# A fitted model's guesses for real and hypothetical materials (not first-principles results)

Calculations on BaTh2As3 in Immm with ML-r2SCAN+rVV10 yield an atomic volume of 29.5 A^3/atom.
With ML-r²SCAN, we obtain for CsLi4Ag3F12 in Im-3 an interband ε_2 at 5 eV of 0.87.